Output of a DFT surrogate for possibly hypothetical materials:

TiO2-terminated cubic perovskite-structured SrTiO₃(001)–Mo(110) interface / ML-r2SCAN+rVV10 with HSE06 band edges / electron barrier: 0.1 eV
berlinite-structured GaPO₄(011̄2)–Cr(110) interface / ML-r2SCAN+rVV10 with HSE06 band edges / electron barrier: 2.5 eV
olivine-structured BeAl₂O₄(100)–Rh(001) interface / ML-r2SCAN+rVV10 with HSE06 band edges / electron barrier: 5.4 eV
orthorhombic perovskite-structured YAlO₃(100)–Co(0001) interface / ML-r2SCAN+rVV10 with HSE06 band edges / electron barrier: 3.3 eV
monazite-structured LaPO₄(001)–Na(110) interface / ML-r2SCAN+rVV10 with HSE06 band edges / electron barrier: 1.7 eV
BaO-terminated cubic perovskite-structured BaTiO₃(001)–Re(0001) interface / ML-r2SCAN+rVV10 with HSE06 band edges / electron barrier: 2.0 eV
scheelite-structured LiYF₄(112)–Na(110) interface / ML-r2SCAN+rVV10 with HSE06 band edges / electron barrier: 2.2 eV
SnO2-terminated cubic perovskite-structured BaSnO₃(001)–Cu(001) interface / ML-r2SCAN+rVV10 with HSE06 band edges / electron barrier: 0.0 eV